Approximate values from a learned model (not calculations).

We ran ML-r²SCAN on Ti4GaC2Sb [P-6m2] and found that its modulus of rigidity is 95 GPa.
We ran ML-r2SCAN+U on Ba4AlNb3Te12 [Im-3m] and found that its modulus of rigidity is 24.1 GPa.